Rough figures, taken from calculations and perturbed at random.

Entry for Ga on Al's site in theta-Al2O3 (C2/m) (remark: at or just beyond a band edge in HSE06): approximate HSE06 (0/-) charge transition level above the VBM = 7.29 eV.
Note that the approximate HSE06 (2-/3-) charge transition level above the VBM for the H interstitial paired with Al-site Ga (H_i–Ga_Al) in α-aluminium oxide (remark: some electrons of Ga_Al–H_i(-2) may be the host's own; Ga_Al–H_i(-3) has rearranged away from the named sites; some electrons of Ga_Al–H_i(-3) may be the host's own) is 8.3 eV.
The approximate r2SCAN (0/-) charge transition level above the VBM for a S vacancy defect paired with Mo-site Re (Vac_S–Re_Mo) in 2H-molybdenum(IV) sulfide is 1.0 eV.
The approximate PBE0 data give the (0/-) charge transition level above the VBM for La-site Ca paired with La-site Ca (Ca_La–Ca_La) in rhombohedral lanthanum aluminum oxide as about 0.19 eV.
System: O-site N paired with O-site C (N_O–C_O) in bixbyite indium sesquioxide (Ia-3) (remark: C_O–N_O(+5) may not be converged); functional: approximate r2SCAN; (5+/3+) charge transition level above the VBM: about 0.4 eV.
Based on approximate HSE06, the (+/0) charge transition level above the VBM for an O vacancy defect paired with Zr-site Y (Vac_O–Y_Zr) in ordered Hf0.5Zr0.5O2 (Pc, ordered alloy) is estimated at 3.70 eV.
For the (2-/3-) charge transition level above the VBM for a cadmium divacancy (Vac_Cd–Vac_Cd) in cadmium(II) telluride (remark: v_Cd–v_Cd can rearrange into a lower defect), the approximate HSE06 value is 1.52 eV.
When B on Al's site next to interstitial N in wurtzite AlN (P63mc) is treated with approximate HSE06, the (0/-) charge transition level above the VBM is about 2.87 eV.
Using approximate HSE06, we find that the (0/-) charge transition level above the VBM for C-site S paired with C-site B (S_C–B_C) in 4H-carborundum is about 3.04 eV.
Question: For S-site P paired with S-site F (P_S–F_S) in 2H-molybdenum(IV) sulfide (remark: F_S–P_S(-2) has its parts in two layers; at or just beyond a band edge in HSE06), what is the (-/2-) charge transition level above the VBM in approximate HSE06? Answer: about 1.13 eV.
For a C interstitial paired with antisite Si on the C sublattice (C_i–Si_C) in 4H-carborundum (P63mc) (remark: Si_C–C_i(+2) has rearranged away from the named sites), we find the approximate r2SCAN (2+/0) charge transition level above the VBM to be 1.58 eV.
The (4+/+) charge transition level above the VBM obtained with approximate PBE0 for the H interstitial paired with N-site C (H_i–C_N) in aluminium nitride (remark: C_N–H_i(+4) may not be converged) is about 0.5 eV.
For a Hf vacancy defect paired with Hf-site W (Vac_Hf–W_Hf) in ordered Hf0.5Zr0.5O2 (Pc, ordered alloy) (remark: W_Hf–v_Hf can rearrange into a lower defect; a level of W_Hf–v_Hf may be missing), we find the approximate r2SCAN (2-/3-) charge transition level above the VBM to be about 3.21 eV.
Density functional theory with approximate r2SCAN puts the (2+/+) charge transition level above the VBM for a nitrogen–boron divacancy (Vac_N–Vac_B) in h-boron nitride (remark: the host may rearrange around v_B–v_N(+2); the host may rearrange around v_B–v_N(+1)) at about -0.3 eV.
For Ca-site Na paired with Ca-site Na (Na_Ca–Na_Ca) in alpha-calcium difluoride, approximate r2SCAN gives the (0/-) charge transition level above the VBM as about -0.1 eV.
Approximate HSE06 | Hf vacancy in HfSiO4 (I41/amd) | (0/2-) charge transition level above the VBM | about 1.35 eV
Approximate r2SCAN puts the (-/2-) charge transition level above the VBM for C on Si's site next to interstitial Na in alpha-quartz SiO2 (P3221) (remark: the host may rearrange around C_Si–Na_i(-1); the host may rearrange around C_Si–Na_i(-2); some electrons of C_Si–Na_i(-2) may be the host's own; C_Si–Na_i can rearrange into a lower defect) at about 6.14 eV.
